Estimated by a model fitted to DFT

{"compound": "P63/mmc BaNiO3(11-20) on R-3m SrCN2(11-20)", "method": "ML-predicted r²SCAN+rVV10", "work of separation [J/m²]": 0.9}